# Properties predicted by machine learning

Compound, Theory, Remark, Refractive index n at λ = 633 nm
glassy Sn34.1B6.5O22.6N36.9, ML-r²SCAN with HSE06's shift, a learned potential made the glass; this method failed a lab check, 2.487